{"compound": "GaBr3", "space_group": "P21/c, monoclinic", "method": "ML-r2SCAN + SOC", "valence spin splitting [meV]": 0.00}
{"compound": "KAsV2O8", "space_group": "Pnma", "method": "ML-r2SCAN + SOC", "valence spin splitting [meV]": 0.00}
{"compound": "ThS3", "space_group": "P21/m", "method": "ML-r2SCAN + SOC", "valence spin splitting [meV]": 0.00}
{"compound": "Rb2Zn2PdF8", "space_group": "Cm, monoclinic", "method": "ML-r2SCAN + SOC", "valence spin splitting [meV]": 0.94}
{"compound": "C11H18BNO5", "space_group": "P21", "method": "ML-r2SCAN + SOC", "valence spin splitting [meV]": 0.01}
{"compound": "Sc4(Te4O10)(SeO4)4", "space_group": "P-1, triclinic", "method": "ML-r2SCAN + SOC", "valence spin splitting [meV]": 0.00}
{"compound": "K4Ga6Te5S2", "space_group": "P1, triclinic", "method": "ML-r2SCAN + SOC", "valence spin splitting [meV]": 17.97}
{"compound": "Sn(NH3)IF", "space_group": "P1, triclinic", "method": "ML-r2SCAN + SOC", "valence spin splitting [meV]": 15.71}